These calculated values have been blurred a little, so none is exact.

Applied to the Tl (10-10)/1L WSSe (Se side down) junction, approximate r2SCAN+rVV10 gives the unrelaxed W_sep as 0.45 J m⁻².
For the unrelaxed W_sep of the Mo (100)/1L HfS2 junction (remark: the sheet didn't stay whole), approximate r2SCAN+rVV10 yields about 2.71 J m⁻².
For the crystalline HfWC2/Al2O3 interface, with 4.5 interfacial O atoms per nm² (remark: a learned potential made the glass), approximate r²SCAN gives the rigid work of separation as 2.1 J m⁻².
Approximate r²SCAN | Fe3Mo on amorphous ZrO2 (remark: a learned potential made the glass) | rigid work of separation | about 2.5 J m⁻²
The approximate r²SCAN number for the rigid work of separation of the largely disordered Al3Mg/ZrO2 interface, with 7 interfacial O atoms per nm² (remark: a learned potential made the glass) is 3.32 J m⁻².
The predicted unrelaxed W_sep for the Cd (10-10)/1L WSe2 junction, using approximate r2SCAN+rVV10, is about 0.1 J m⁻².
Note that the approximate r2SCAN+rVV10 unrelaxed W_sep for monolayer MoSSe (S side down) on Ti3C2Cl2 is 0.78 J m⁻².
For a system consisting of crystalline W3YN4 on amorphous ZrO2 with 7 O/nm² between them (remark: a learned potential made the glass), the approximate r²SCAN rigid work of separation is about 3.3 J m⁻².
If you need the unrelaxed W_sep for the TiS2/1L WSSe (Se side down) junction, approximate r2SCAN+rVV10 gives about 0.1 J m⁻².
Checked the approximate r²SCAN rigid work of separation for crystalline NiPt on amorphous HfO2 with 4.5 O/nm² between them (remark: a learned potential made the glass) and got about 2.30 J m⁻².
Approximate r2SCAN+rVV10 unrelaxed W_sep for the As (0001)/1L antimonene junction: 0.60 J m⁻².
Approximate r²SCAN | the MnRe/ZrO2 interface (remark: a learned potential made the glass) | rigid work of separation | about 3.12 J m⁻²
As for the Cu (111)/1L α-In2Se3 (tetrahedral In down) junction, the unrelaxed W_sep with approximate r2SCAN+rVV10 comes out at 0.35 J m⁻².
